Crystal & Symmetry & Functional & Result \\
\hline
tetragonal Ta2Ga & P4_2/mnm & ML-r2SCAN meta-GGA & estimated bandgap energy 0.00 eV \\
KLi2P & Fm-3m & ML-r2SCAN+rVV10, quasi-harmonic to first order & average linear CTE at 300 K (r2SCAN) 32.6 10⁻⁶/K \\
trigonal RhPbP & P3m1 & ML-HSE06 hybrid DFT & estimated bandgap energy 0.00 eV \\
monoclinic LuSc3(BO3)4 & P2_1 & ML-r2SCANh & estimated bandgap energy 6.02 eV \\
cubic MgIr & Pm-3m & ML-r2SCAN meta-GGA & α_V/3 at 300 K 10.3 10⁻⁶/K \\
(CO2)2(SO3) & C2 & ML-r2SCAN+rVV10 & m_h 9.5 m₀ \\
GdSi2/N-terminated diamond(001) & - & ML-r2SCAN meta-GGA & interface energy per unit area 1.78 J m-2 \\
cubic TaMnRhSn & F-43m & ML-r2SCAN meta-GGA & K_0 189 GPa \\